At the ML-r2SCAN level, ordered In₀.₁₂₅Al₀.₈₇₅N (#8) (T = 300 K) shows an isotope-pure lattice thermal conductivity (LTC) of 93 W/(m·K). At the ML-r2SCAN level, Sr₄Hf₄SnGe₃S₂₀ (#2) (T = 300 K) shows an isotope-pure lattice thermal conductivity (LTC) of 0.99 W/(m·K). At the ML-r2SCAN level, Gd(SO₄)F (#62) (T = 300 K) shows an isotope-pure lattice thermal conductivity (LTC) of 1.64 W/(m·K). According to ML-r²SCAN+rVV10, In₄Ga₄GeSiS₈ (#81) (temperature: 300) has an average lattice thermal conductivity κ_L at 300 K without isotope scattering (Boltzmann transport equation, r2SCAN) of 5.2 W/(m·K). According to ML-r2SCAN, Mg3P8Te3 (P21/m) has an average lattice thermal conductivity κ_L at 300 K without isotope scattering (Boltzmann transport equation, r2SCAN) of 3.8 W/(m·K). At the ML-r2SCAN level, MgGaF₅ (#15) (T = 300 K) shows an isotope-pure lattice thermal conductivity (LTC) of 4.6 W/(m·K). According to ML-r²SCAN+rVV10, Ca₄MgTe₅ (#166) (T = 300 K) has an isotope-pure lattice thermal conductivity (LTC) of 4.1 W/(m·K). According to ML-r2SCAN, Hg₂SnS₄ (#121) (temperature: 300) has an average lattice thermal conductivity κ_L at 300 K without isotope scattering (Boltzmann transport equation, r2SCAN) of 0.71 W/(m·K). At the ML-r²SCAN+rVV10 level, Ca₆MnIn₂GeSb₂O₃ (#2) (T = 300 K) shows an isotope-pure lattice thermal conductivity (LTC) of 2.20 W/(m·K). According to ML-r2SCAN, Sr₃MgSb₂O₉ (#194) (T = 300 K) has an isotope-pure lattice thermal conductivity (LTC) of 1.68 W/(m·K). At the ML-r2SCAN level, Sr₂AlO₃F (#129) (T = 300 K) shows an isotope-pure lattice thermal conductivity (LTC) of 6.9 W/(m·K). According to ML-r2SCAN, CaSbP₂ (#2) has an average lattice thermal conductivity κ_L at 300 K without isotope scattering (Boltzmann transport equation, r2SCAN) of 3.02 W/(m·K).